Mg3MnS4 in P-43m, Mn on Mg's site, in the growth that favours it most / ML-r2SCAN with HSE06 band edges (remark: further charges may be stable) / energy of defect formation with the Fermi level at the gap centre: -0.07 eV
Sr$_2$Ca$_3$Tl$_{10}$Se$_{10}$ in Ibam, Ca$_{Se}$ center, in the growth that favours it most / ML-r2SCAN with HSE06 band edges (remark: further charges may be stable) / energy of defect formation with the Fermi level at the gap centre: 2.96 eV
BaCa(ZrO$_3$)$_2$ in P2$_1$/m, O$_{i}$ center, in the growth that favours it most / ML-r2SCAN with HSE06 band edges (remark: further charges may be stable) / energy of defect formation with the Fermi level at the gap centre: 1.55 eV
Ag$_3$PSe$_4$ in Pmn2$_1$, H$_{i}$ center / an ML model of the study of a defect (r2SCAN, against HSE06's band edges) (remark: further charges may be stable) / energy of formation of the defect with the Fermi energy at the gap centre, in the growth limit that favours it: 1.46 eV